Estimates, from a fitted model

# ML-estimated dielectric constant; ML-estimated electronic dielectric constant; ML-estimated band gap [eV]; ML-estimated Debye characteristic temperature [K]; ML-estimated compression modulus [GPa]
Ni1 O6 Pt3 | 12 9.5 1.0 356 235
Cu0.04K0.96RbSi2O5 (P2_1) | 5.7 2.23 4.7 373 42.1
Sr2EuSb0.98B0.02Ce0.018O6.036 | 18 3.81 3.2 404 134
In2 S1 Se3 Zn1 (P1) | 10 6.3 2.1 216 38.5
Ag2B12Co2O21 | 7.1 3.03 3.6 654 152
Li2C4O9 | 5.3 2.44 6.7 446 30.0
Ba2 Nb3 O12 Pb1 Tm1 | 62 4.99 3.4 368 111
B3 La1 O10 Sr4 | 11 3.03 5.9 399 86